Machine-learning estimates for real and hypothetical materials (not simulated directly)

tetragonal CeMg<sub>4</sub>In<sub>2</sub> (P4<sub>2</sub>/mnm, no. 136) was studied in ML-r²SCAN, where its optical reflectivity R at 550 nm equals 60.6 %. Within ML-r²SCAN, monoclinic Ce<sub>6</sub>SnAs<sub>2</sub>S<sub>3</sub> (C2/m, no. 12) is found to have an optical reflectivity R at 550 nm of 32.1 %. Within ML-r²SCAN, tetragonal BaNiC (P4/mmm, no. 123) is found to have an optical reflectivity R at 550 nm of 41.9 %. Within ML-r²SCAN, Sc2Ni5Ga4 (Fmmm) is found to have an optical reflectivity R at 550 nm of 47.4 %. Within ML-r²SCAN, tetragonal Y<sub>2</sub>Rh<sub>3</sub>BGe<sub>4</sub> (P-4m2, no. 115) is found to have an optical reflectivity R at 550 nm of 46.3 %. tetragonal Co<sub>2</sub>MnSb (P4/mmm, no. 123) was studied in ML-r²SCAN, where its optical reflectivity R at 550 nm equals 49.0 %. tetragonal SrMgAuSi<sub>2</sub> (I-4m2, no. 119) was studied in ML-r²SCAN, where its optical reflectivity R at 550 nm equals 42.5 %. Within ML-r²SCAN, orthorhombic CuTiB (Cmcm, no. 63) is found to have an optical reflectivity R at 550 nm of 50.0 %. orthorhombic YRh<sub>6</sub>Al<sub>5</sub> (Immm, no. 71) was studied in ML-r²SCAN, where its optical reflectivity R at 550 nm equals 46.8 %. Within ML-r²SCAN, hexagonal CaAlBa (P6<sub>3</sub>/mmc, no. 194) is found to have an optical reflectivity R at 550 nm of 48.9 %. Within ML-r²SCAN, cubic YZrPdPt (F-43m, no. 216) is found to have an optical reflectivity R at 550 nm of 49.8 %. Within ML-r²SCAN, monoclinic Mg<sub>3</sub>NbPd<sub>19</sub> (Cm, no. 8) is found to have an optical reflectivity R at 550 nm of 62.5 %. tetragonal PrRhTe<sub>5</sub> (P4/mmm, no. 123) was studied in ML-r²SCAN, where its optical reflectivity R at 550 nm equals 48.2 %. trigonal La<sub>7</sub>Al (P-31m, no. 162) was studied in ML-r²SCAN, where its optical reflectivity R at 550 nm equals 72.1 %. Within ML-r²SCAN, monoclinic Sr<sub>3</sub>Ni<sub>2</sub>Ge<sub>3</sub> (C2/m, no. 12) is found to have an optical reflectivity R at 550 nm of 47.8 %. Sc2MgIn9 (P4/mmm) was studied in ML-r²SCAN, where its optical reflectivity R at 550 nm equals 75.4 %. Within ML-r²SCAN, Ce4SiGeOs3Ru3 (Pc) is found to have an optical reflectivity R at 550 nm of 54.8 %. Within ML-r²SCAN, tetragonal ScTiCu<sub>2</sub>Si<sub>4</sub> (P4mm, no. 99) is found to have an optical reflectivity R at 550 nm of 54.2 %. tetragonal LaYZnCu<sub>5</sub>Pd<sub>10</sub> (P-4m2, no. 115) was studied in ML-r²SCAN, where its optical reflectivity R at 550 nm equals 53.6 %. Within ML-r²SCAN, tetragonal VNiAg<sub>6</sub> (I4/mmm, no. 139) is found to have an optical reflectivity R at 550 nm of 66.8 %. YCu2GeP (P4/nmm) was studied in ML-r²SCAN, where its optical reflectivity R at 550 nm equals 49.8 %. orthorhombic Ga<sub>5</sub>Te (Cmmm, no. 65) was studied in ML-r²SCAN, where its optical reflectivity R at 550 nm equals 81.2 %. Within ML-r²SCAN, hexagonal Ta<sub>12</sub>P<sub>7</sub> (P-6, no. 174) is found to have an optical reflectivity R at 550 nm of 56.1 %. orthorhombic Ca<sub>2</sub>AuAl (Amm2, no. 38) was studied in ML-r²SCAN, where its optical reflectivity R at 550 nm equals 62.3 %.